Values estimated by a neural network for materials that may not exist (not simulated directly):

When Nb2C (C2/m) is calculated with ML-DFT-r2SCAN, the room-temperature resistivity is 35 uOhm cm.
We ran ML-DFT-r2SCAN on HfPd on amorphous HfSiO4 (remark: a learned potential made the glass) and found that its unrelaxed W_sep is 2.2 J m-2.